{"compound": "Ge1 I7 Lu7 O45 Sr8", "space_group": "Pca2_1, No. 29", "method": "ML-r2SCAN", "mean electron mass [electron masses]": 0.74}
{"compound": "ordered CsRbHf0.75Zr0.25Te3", "space_group": "P-1, No. 2", "method": "ML-r2SCAN, without spin-orbit coupling, over all directions", "mean electron mass [electron masses]": 2.14}
{"compound": "Bi1 I1 Mg2", "space_group": "P3m1, No. 156", "method": "ML-r2SCAN+rVV10", "mean electron mass [electron masses]": 0.177}
{"compound": "F1 O2 Te1", "space_group": "Imm2, No. 44", "method": "ML-r2SCAN", "mean electron mass [electron masses]": 0.82}
{"compound": "Cr1 F6 Fr2 Mg1", "space_group": "I4/mmm, No. 139", "method": "ML-r2SCAN+U", "mean electron mass [electron masses]": 5.7}
{"compound": "Cs2Nb3O(PO4)3", "space_group": "R3", "method": "ML-r2SCAN", "mean electron mass [electron masses]": 5.6}
{"compound": "C8H4Cl3As", "space_group": "P2_1/c, No. 14", "method": "ML-r2SCAN+rVV10", "mean electron mass [electron masses]": 3.7}
{"compound": "Ag1 Ga1 O4 Si1", "space_group": "Pnma, No. 62", "method": "ML-r2SCAN", "mean electron mass [electron masses]": 0.39}
{"compound": "C7H2BrCl2N", "space_group": "P2_1/c, No. 14", "method": "ML-r2SCAN+rVV10", "mean electron mass [electron masses]": 4.6}
{"compound": "H12C16SBrClO2", "space_group": "P3m1, No. 156", "method": "ML-r2SCAN+rVV10", "mean electron mass [electron masses]": 4.8}
{"compound": "Cr2 Na2 Se6 Sn1", "space_group": "C2/m, No. 12", "method": "ML-r2SCAN", "mean electron mass [electron masses]": 1.53}
{"compound": "Ba2 S2 Se2 Zr1", "space_group": "Pbam, No. 55", "method": "ML-r2SCAN", "mean electron mass [electron masses]": 0.46}
{"compound": "Cl3 N1 Sn3", "space_group": "Pm, No. 6", "method": "ML-r2SCAN", "mean electron mass [electron masses]": 0.50}
{"compound": "Co1 Ga2 Ge1 O6", "space_group": "C2/c, No. 15", "method": "ML-r2SCAN+U", "mean electron mass [electron masses]": 0.31}
{"compound": "H7 Mg3 Mn1", "space_group": "P6_3/mmc, No. 194", "method": "ML-r2SCAN", "mean electron mass [electron masses]": 1.22}
{"compound": "ordered Mg0.8Zn0.2O", "space_group": "I4/m, No. 87", "method": "ML-HSE06 with spin-orbit coupling where it matters, over all directions", "mean electron mass [electron masses]": 0.35}
{"compound": "Au1 F10 Nb1", "space_group": "P-1, No. 2", "method": "ML-r2SCAN+rVV10", "mean electron mass [electron masses]": 10.2}
{"compound": "Pb2B2S5", "space_group": "P41212", "method": "ML-r2SCAN", "mean electron mass [electron masses]": 0.85}
{"compound": "YbGaFeBi3O9", "space_group": "P42/mnm", "method": "ML-r2SCAN+U", "mean electron mass [electron masses]": 38}
{"compound": "Ag2 Ba1 Hg1 Si1 Te3", "space_group": "P-1, No. 2", "method": "ML-r2SCAN+rVV10", "mean electron mass [electron masses]": 0.39}
{"compound": "Ba1 Ge9 Rb2", "space_group": "I-4m2, No. 119", "method": "ML-r2SCAN", "mean electron mass [electron masses]": 0.38}
{"compound": "La3 Mg2 O9 Sb1", "space_group": "P2_1/c, No. 14", "method": "ML-r2SCAN", "mean electron mass [electron masses]": 0.89}
{"compound": "La3AsS6", "space_group": "Cmc21", "method": "ML-r2SCAN+rVV10", "mean electron mass [electron masses]": 1.81}
{"compound": "O11 Sr4 Zr4", "space_group": "Pm, No. 6", "method": "ML-r2SCAN+rVV10", "mean electron mass [electron masses]": 0.87}